Estimated by a model fitted to DFT

cubic GeTe(100) with a tetragonal ZrH2(101) overlayer by ML-r²SCAN+rVV10 (remark: this method failed a lab check: work of separation) -> work of separation 1.4 J/m²
Pm-3m YbPd(110) on P63/mmc MoSe2(0001) by ML-r²SCAN+rVV10 (remark: this method failed a lab check: work of separation) -> work of separation 1.1 J/m²
I4/mcm Ir3Si(001) on R-3m Sb(0001) by ML-r²SCAN+rVV10 -> work of separation 2.1 J/m²
Cmcm CrB(010) on P-3m1 ZrTe2(0001) by ML-r²SCAN+rVV10 -> work of separation 1.6 J/m²
cubic C(100) with a monoclinic MgWO4(110) overlayer by ML-r²SCAN+rVV10 -> work of separation 1 J/m²
cubic Lu2O3(100) with a cubic LaNi2(100) overlayer by ML-r²SCAN+rVV10 (remark: this method failed a lab check: work of separation) -> work of separation 2.2 J/m²
tetragonal BaWO4(101) with a trigonal MgI2(0001) overlayer by ML-r²SCAN+rVV10 -> work of separation 0.2 J/m²
P6222 CrSi2(10-10) on Pnma SrH2(100) by ML-r²SCAN+rVV10 -> work of separation 1.7 J/m²